{"compound": "Sr4Ca4Sb4PtAu", "space_group": "P-1", "system": "Sb and Sr on each other's sites, charge: 0", "method": "ML-r²SCAN", "energy to exchange two nearby atoms [eV]": 3.91}
{"compound": "Y2ScAuC", "space_group": "No. 123", "system": "Sc/Y site exchange, charge: 0", "method": "ML-r²SCAN", "energy to exchange two nearby atoms [eV]": 0.56}
{"compound": "ordered Hg0.8Mg0.2Te", "space_group": "No. 156", "system": "Mg/Hg site exchange, charge: 0", "method": "ML-r2SCAN+rVV10", "energy to exchange two nearby atoms [eV]": -0.06}
{"compound": "FeAl2Te4", "space_group": "No. 166", "system": "Fe/Al site exchange, charge: 0", "method": "ML-r2SCAN+rVV10", "energy to exchange two nearby atoms [eV]": 0.63}
{"compound": "Ba4Rh", "space_group": "Cmce", "system": "Ba and Rh on each other's sites, charge: 0", "method": "ML-r²SCAN", "energy to exchange two nearby atoms [eV]": 2.96}
{"compound": "Au3Ni3Si2", "space_group": "No. 62", "system": "Ni/Si site exchange, charge: 0", "method": "ML-r²SCAN", "energy to exchange two nearby atoms [eV]": 1.44}
{"compound": "CuAlAs2", "space_group": "No. 113", "system": "Cu/Al site exchange, charge: 0", "method": "ML-r²SCAN", "energy to exchange two nearby atoms [eV]": 0.66}
{"compound": "NaPaN2", "space_group": "No. 166", "system": "Na/N site exchange, charge: 0", "method": "ML-r²SCAN", "energy to exchange two nearby atoms [eV]": 5.80}
{"compound": "TiIrP", "space_group": "No. 216", "system": "Ir/Ti site exchange, charge: 0", "method": "ML-r²SCAN", "energy to exchange two nearby atoms [eV]": 3.14}
{"compound": "CaFe3Si4O12", "space_group": "C2", "system": "Ca and Fe on each other's sites, charge: 0", "method": "ML-r2SCAN+U", "energy to exchange two nearby atoms [eV]": 0.80}
{"compound": "Y3TiO6", "space_group": "No. 206", "system": "Ti/Y site exchange, charge: 0", "method": "ML-r2SCAN+U", "energy to exchange two nearby atoms [eV]": 0.35}
{"compound": "KInMo2O8", "space_group": "No. 62", "system": "Mo/In site exchange, charge: 0", "method": "ML-r²SCAN", "energy to exchange two nearby atoms [eV]": 3.67}